Estimates from a network trained on simulations for materials that may not exist (not first-principles results)

C12H12BaNaO12 (C2221) by ML-r2SCAN+rVV10 => estimated E<sub>gap</sub> 2.66 eV
monoclinic MgAl<sub>2</sub>O<sub>4</sub> (magnesium aluminate) (P2<sub>1</sub>/m, No. 11), (001) surface plane by ML-r2SCAN+rVV10 => valence band maximum below the vacuum level 5.95 eV
orthorhombic BaLaCuSe<sub>2</sub>S (Cmcm, No. 63) by ML-r2SCAN and r2SCAN+rVV10 => total (electronic + ionic) dielectric constant 14.2
cubic Tb<sub>3</sub>ScS<sub>6</sub> (Ia-3, No. 206), antisite S on the Tb sublattice (STb) by ML-r2SCAN+rVV10 with HSE06 band edges (remark: further charges may be stable; 4f levels left out) => (1+/0) defect level above the top of the valence band 0.98 eV